Machine-learning estimates for materials that may not exist (not simulated directly):

Task: estimate the ML-r²SCAN+rVV10 result for AgInO2(01-12) grown on GdAlO3(100).
Answer: shortest distance across 2.0 Å

Q: What does ML-r²SCAN give for cubic CdMnMgSb4 (space group Fm-3)?
A: The Poisson ratio is 0.35.

Q: What does ML-r²SCAN give for monoclinic Pt3CaS2 (space group C2/m)?
A: The bulk over shear modulus is 3.7.

Q: What does ML-r²SCAN + spin-orbit coupling give for monoclinic Ga4H2CsN3F4 (space group P2_1/c)?
A: The conduction spin splitting coefficient α is 0.000 eV Å.

Task: estimate the ML-r²SCAN+rVV10 result for monoclinic Au12MnLi7Se10 (space group Cc) (300 K).
Answer: lattice thermal conductivity 0.6 W/(m K)

Task: estimate the ML-r²SCAN result for TiNi12Sn3 (space group P4/mmm).
Answer: cohesive energy 4.6 eV/atom

Q: What does ML-r²SCAN give for Y10In3Bi3 (space group P-62m)?
A: The lowest plasma frequency is 1.3 eV.

Q: What does ML-r²SCAN give for monoclinic In3Al3Hf2As2 (space group Cm)?
A: The density is 7.4 g/cm³.

Task: estimate the ML-r²SCAN+rVV10 result for orthorhombic Ga6Al2SbAs4P3 (space group Fmmm).
Answer: elastic constant (C11) 147 GPa

Task: estimate the ML-r²SCAN+rVV10 and r²SCAN result for Ba2YbSb2 (space group Cmc21).
Answer: largest longitudinal e 0.3 C/m²

Q: What does ML-r²SCAN+rVV10 give for orthorhombic Cu2Tl2Y (space group Cmcm)?
A: The cohesive energy is 3.6 eV/atom.

Task: estimate the ML-r²SCAN+rVV10 result for rhombohedral PuNa2KCl6 (space group R3).
Answer: distance to the next valence band of its spin 0.14 eV

Q: What does ML-r²SCAN give for trigonal AlAuNiHf (space group P-3m1)?
A: The highest plasma frequency is 3.9 eV.

Q: What does ML-r²SCAN+rVV10 give for rhombohedral B2Se2S (space group R-3m)?
A: The zero point energy is 68 meV/atom.

Q: What does ML-r²SCAN give for monoclinic Ag3Cs3F2S2O8 (space group C2)?
A: The mean sound speed is 1.7 km/s.

Task: estimate the ML-r²SCAN0 result for cubic ZnF2 (space group Ia-3d).
Answer: estimated least direct gap 8.2 eV

Q: What does ML-r²SCAN give for tetragonal GaPt6Sb (space group P4/mmm)?
A: The permittivity at 633 nm (ε1) is 17.

Task: estimate the ML-r²SCAN result for CaMg4In2Bi (space group Cmcm).
Answer: daylight through a 10 nm film 15 %

Task: estimate the ML-r²SCAN+rVV10 result for rhombohedral CoN2S2 (space group R3m).
Answer: states at the Fermi level 0.39 per eV per atom

Task: estimate the ML-r²SCAN result for hexagonal Sn3Ag2GaSr4 (space group P6_3mc).
Answer: width of hyperbolic range 0.07 eV

Q: What does ML-r²SCAN give for orthorhombic CaSc3AlInGe2Ru (space group Amm2)?
A: The permittivity at 633 nm (ε2) is 18.

Q: What does ML-r²SCAN give for monoclinic RuNi2B3 (space group C2/m)?
A: The lead of parallel spins over the best other order is -3 meV per magnetic atom.

Task: estimate the ML-r²SCAN+U result for triclinic TeO5S (space group P-1) (300 K).
Answer: four phonon percent of heat carrying phonons scattering 21

Q: What does ML-r²SCAN give for monoclinic Ag6ZrTi (space group C2/m)?
A: The interband ε2 (1.5 eV) is 21.

Q: What does ML-r²SCAN give for ZrAu5 (space group F-43m)?
A: The resistivity times mean free path is 15 ×10⁻¹⁶ Ω m².

Task: estimate the ML-r²SCAN+rVV10 shifted to the HSE06 gap result for triclinic C4Br2CsP3Se4 (space group P1).
Answer: refractive index at 589 nm 2.4

Task: estimate the ML-r²SCAN result for monoclinic Au2Ga2Mg3 (space group C2/m).
Answer: interband ε2 (1 eV) 38

Q: What does ML-r²SCAN+rVV10 give for monoclinic C12Na7LaF2O7 (space group Cc)?
A: The elastic constant (C11) is 83 GPa.

Task: estimate the ML-r²SCAN result for orthorhombic ScMgYO4 (space group Imma) (300 K).
Answer: lattice thermal diffusivity 5 mm²/s

Task: estimate the ML-r²SCAN+rVV10 and r²SCAN result for monoclinic W2SnO8 (space group C2/m).
Answer: highest polar longitudinal frequency 1022 cm-1

Task: estimate the ML-r²SCAN+U and HSE06 result for tetragonal NbFePb2O6 (space group I4mm).
Answer: strongest infrared line 259 cm-1

Task: estimate the ML-r²SCAN+rVV10 result for C16H16Ag2F6As2O6S4 (space group P-1).
Answer: hole density of states mass 6 m_e